Estimated by a model fitted to DFT

compound & symmetry & system & theory & result \\
\hline
m-hafnium(IV) oxide & - & $\mathrm{Y_{Hf}}$–$\mathrm{Te_{O}}$ & ML-HSE06 & association energy for Fermi energy at the conduction band edge (> 0 is attractive) 0.16 eV \\
CuAu-I ordered InGaAs2 & P-4m2 & Mn on Ga's site next to N on As's site, an ordered alloy & ML-HSE06 & association energy for $\mathrm{Mn_{Ga}}^{0}$ + $\mathrm{N_{As}}^{0}$ ⇌ ($\mathrm{Mn_{Ga}}$–$\mathrm{N_{As}}$)$^{0}$ (> 0 is attractive) 0.3 eV \\
GaAs (gallium monoarsenide) & - & $\mathrm{Ni_{i}}$–$\mathrm{H_{i}}$ & surrogate HSE06 & association energy for neutral defects (> 0 is attractive) 0.71 eV \\
sinoite (disilicon dinitride oxide) & - & $\mathrm{V_{O}}$–$\mathrm{Sb_{Si}}$ & estimated HSE06 & association energy for $\mathrm{Sb_{Si}}^{-}$ + $\mathrm{V_{O}}^{-}$ ⇌ ($\mathrm{Sb_{Si}}$–$\mathrm{V_{O}}$)$^{2-}$ (> 0 is attractive) 2.24 eV \\
zinc-blende GeSi & F-43m & $\mathrm{Fe_{i}}$–$\mathrm{P_{Si}}$, an ordered alloy & estimated HSE06 & association energy for $\mathrm{P_{Si}}^{+}$ + $\mathrm{Fe_{i}}^{0}$ + e⁻ ⇌ ($\mathrm{P_{Si}}$–$\mathrm{Fe_{i}}$)$^{0}$ (> 0 is attractive) 0.04 eV \\
rhombohedral perovskite lanthanum aluminium oxide & - & $\mathrm{N_{i}}$–$\mathrm{Cr_{i}}$ & surrogate HSE06 & association energy for $\mathrm{Cr_{i}}^{3+}$ + $\mathrm{N_{i}}^{2+}$ ⇌ ($\mathrm{Cr_{i}}$–$\mathrm{N_{i}}$)$^{5+}$ (> 0 is attractive) -0.45 eV \\
A-lanthanum sesquioxide & - & $\mathrm{O_{i}}$–$\mathrm{Be_{La}}$ & estimated HSE06 & association energy for $\mathrm{Be_{La}}^{-}$ + $\mathrm{O_{i}}^{2-}$ ⇌ ($\mathrm{Be_{La}}$–$\mathrm{O_{i}}$)$^{3-}$ (> 0 is attractive) 0.37 eV \\
cubic yttrium sesquioxide & - & $\mathrm{Si_{Y}}$–$\mathrm{Sc_{Y}}$ & ML-predicted HSE06 & association energy for Fermi energy at mid-gap (> 0 is attractive) 0.33 eV \\
α-quartz silicon(IV) oxide & P3$_{2}$21 & $\mathrm{K_{i}}$–$\mathrm{Re_{Si}}$ & ML-predicted HSE06 & association energy for Fermi energy at the conduction band edge (> 0 is attractive) 0.61 eV \\
wurtzite ZnO & P63mc & Ge on Zn's site next to interstitial N & surrogate HSE06 & association energy for $\mathrm{Ge_{Zn}}^{2+}$ + $\mathrm{N_{i}}^{0}$ ⇌ ($\mathrm{Ge_{Zn}}$–$\mathrm{N_{i}}$)$^{2+}$ (> 0 is attractive) 0.26 eV \\
β-gallium sesquioxide & C2/m & $\mathrm{Co_{i}}$–$\mathrm{Li_{Ga}}$ & ML-HSE06 & association energy for Fermi energy at the conduction band edge (> 0 is attractive) 1.58 eV \\
α-aluminum(III) oxide & - & $\mathrm{Sn_{Al}}$–$\mathrm{Sn_{Al}}$ & surrogate HSE06 & association energy for $\mathrm{Sn_{Al}}^{+}$ + $\mathrm{Sn_{Al}}^{+}$ ⇌ ($\mathrm{Sn_{Al}}$–$\mathrm{Sn_{Al}}$)$^{2+}$ (> 0 is attractive) -0.47 eV \\
GaP (gallium monophosphide) & - & $\mathrm{Mg_{Ga}}$–$\mathrm{Be_{Ga}}$ & ML-estimated HSE06 & association energy for Fermi energy at mid-gap (> 0 is attractive) -0.32 eV \\
4H-carborundum & - & $\mathrm{Al_{Si}}$–$\mathrm{Al_{Si}}$ & ML-estimated HSE06 & association energy for neutral defects (> 0 is attractive) 0.23 eV \\
diamond (carbon) & - & $\mathrm{N_{i}}$–$\mathrm{Sn_{C}}$ & estimated HSE06 & association energy for neutral defects (> 0 is attractive) 0.49 eV \\
baddeleyite (zirconium(IV) oxide) & - & $\mathrm{Cu_{i}}$–$\mathrm{Mg_{Zr}}$ & ML-predicted HSE06 & association energy for Fermi level at the host's own trapped hole's level (> 0 is attractive) -0.24 eV \\